Output of a DFT surrogate

amorphous S₃₃Ge₃₀Te₃₇ by ML-r²SCAN+rVV10 (remark: a learned potential made the glass) => material density 4.29 g/cc
amorphous 49.3Ta₂O₅-26.9HfO₂-23.9SiO₂ (mol%) by ML-r²SCAN+rVV10 (remark: a learned potential made the glass) => material density 6.95 g/cc
amorphous 78.8SiO₂-13.3B₂O₃-7.9Al₂O₃ (mol%) by ML-r²SCAN+rVV10 (remark: a learned potential made the glass) => material density 2.18 g/cc
amorphous Co47Hf39Zr14 oxide by ML-r²SCAN+rVV10 (remark: a learned potential made the glass) => material density 7.45 g/cc
amorphous 72.6TeO₂-15.3Al₂O₃-7Sc₂O₃-5.1Ta₂O₅ (mol%) by ML-r²SCAN+rVV10 (remark: a learned potential made the glass) => material density 5.12 g/cc
amorphous 68.5SiO₂-21TiO₂-10.5P₂O₅ (mol%) by ML-r²SCAN+rVV10 (remark: a learned potential made the glass) => material density 2.45 g/cc
amorphous 26.5Sc₂O₃-25Ta₂O₅-48.5HfO₂ (mol%) by ML-r²SCAN+rVV10 (remark: a learned potential made the glass) => material density 7.30 g/cc
amorphous Sb₂₇As₃₄P₁₀Te₂₉ by ML-r²SCAN+rVV10 (remark: a learned potential made the glass) => material density 5.46 g/cc
amorphous Ge₅₃Se₂₃S₂₄ by ML-r²SCAN+rVV10 (remark: a learned potential made the glass) => material density 4.30 g/cc
amorphous Cr₇₅B₁₅Ba₁₀ by ML-DFT-r2SCAN (remark: a learned potential made the glass) => material density 5.71 g/cc
amorphous 63.9Nb₂O₅-26.2BaO-9.8SiO₂ (mol%) by ML-r²SCAN+rVV10 (remark: a learned potential made the glass) => material density 4.44 g/cc
amorphous Fe88Cr6P6 by ML-DFT-r2SCAN (remark: a learned potential made the glass) => material density 7.42 g/cc
amorphous Si₀.₆Nb₀.₄O₁.₀₃₂N₀.₇₇₉ by ML-r²SCAN+rVV10 (remark: a learned potential made the glass) => material density 3.77 g/cc
amorphous Si52Zn38B10 oxide by ML-r²SCAN+rVV10 (remark: a learned potential made the glass) => material density 3.17 g/cc
amorphous In₂₀Ge₃₀Si₃₀Se₂₀ by ML-r²SCAN+rVV10 (remark: a learned potential made the glass) => material density 4.85 g/cc
amorphous P₀.₈₆Zr₀.₁₄O₂.₂₁₈N₀.₁₄₂ by ML-r²SCAN+rVV10 (remark: a learned potential made the glass) => material density 2.90 g/cc
amorphous Y₀.₅₃Zr₀.₄₇O₀.₇₉₆N₀.₆₂₆ by ML-r²SCAN+rVV10 (remark: a learned potential made the glass) => material density 5.25 g/cc
amorphous Si₀.₇La₀.₁₆B₀.₁₄O₀.₃₀₇N₁.₀₂₉ by ML-r²SCAN+rVV10 (remark: a learned potential made the glass) => material density 3.59 g/cc
amorphous 94.7SiO₂-5.3Ta₂O₅ (mol%) by ML-r²SCAN+rVV10 (remark: a learned potential made the glass) => material density 2.75 g/cc
amorphous Si₀.₉₅Zr₀.₀₅O₁.₅₅₆N₀.₂₉₆ by ML-r²SCAN+rVV10 (remark: a learned potential made the glass) => material density 2.50 g/cc
amorphous Zn₂₁S₅₂Te₂₇ by ML-r²SCAN+rVV10 (remark: a learned potential made the glass) => material density 4.03 g/cc
amorphous 69.1P₂O₅-12.7Ga₂O₃-18.2SnO₂ (mol%) by ML-r²SCAN+rVV10 (remark: a learned potential made the glass) => material density 3.04 g/cc
amorphous 56.2ZrO₂-31.5SiO₂-12.4Ta₂O₅ (mol%) by ML-r²SCAN+rVV10 (remark: a learned potential made the glass) => material density 5.14 g/cc
amorphous Si62B26Ti6Ba6 oxide by ML-r²SCAN+rVV10 (remark: a learned potential made the glass) => material density 2.44 g/cc
amorphous 41P₂O₅-56.1SrO-2.9Y₂O₃ (mol%) by ML-r²SCAN+rVV10 (remark: a learned potential made the glass) => material density 3.60 g/cc
amorphous Ni₆₃W₂₅Mo₁₂ by ML-DFT-r2SCAN (remark: a learned potential made the glass) => material density 12.63 g/cc
amorphous Fe70Si21Nb9 by ML-DFT-r2SCAN (remark: a learned potential made the glass) => material density 7.13 g/cc
amorphous Zr₀.₃₆Al₀.₃₂Hf₀.₂₄Si₀.₀₈O₁.₁₆₂N₀.₄₅₂ by ML-r²SCAN+rVV10 (remark: a learned potential made the glass) => material density 5.86 g/cc
amorphous Zr₀.₈₃La₀.₁₇O₁.₁₆₆N₀.₅ by ML-r²SCAN+rVV10 (remark: a learned potential made the glass) => material density 5.67 g/cc
amorphous Hf70Ni17Al9Ta4 oxide by ML-r²SCAN+rVV10 (remark: a learned potential made the glass) => material density 8.68 g/cc
amorphous 55TiO₂-37SiO₂-8HfO₂ (mol%) by ML-r²SCAN+rVV10 (remark: a learned potential made the glass) => material density 3.60 g/cc
amorphous 64TiO₂-22SiO₂-14HfO₂ (mol%) by ML-r²SCAN+rVV10 (remark: a learned potential made the glass) => material density 4.31 g/cc